Machine-learning estimates, not calculations

- β-Ga2O3, Mg on Ga's site next to W on Ga's site: estimated HSE06 (remark: shallow levels aren't counted) transition level below conduction band (+2/+1) 1.99 eV
- 4H-SiC, Al occupying one Si site as a nearest neighbour of Cl substituting for C: ML-predicted HSE06 (remark: shallow levels aren't counted) 0/-1 level below the conduction band minimum 0.2 eV
- cubic diamond (C), S_C substitutional defect and a single Cu interstitial side by side: estimated HSE06 (remark: shallow levels aren't counted) transition level below conduction band (+2/+1) 4.56 eV
- HfO2 (Pca21), Si_Hf-C_i complex: ML-estimated HSE06 (remark: shallow levels aren't counted) transition level below conduction band (+4/+2) 3.2 eV
- wurtzite AlN, C_N-Si_N pair: ML-estimated HSE06 (remark: shallow levels aren't counted) +2/+1 level below the conduction band minimum 3.85 eV
- monoclinic ZrO2 (P21/c), magnesium replacing a zirconium atom next to an yttrium atom occupying a zirconium site: ML-HSE06 (remark: shallow levels aren't counted) depth of the +1/0 level below the CBM 4.59 eV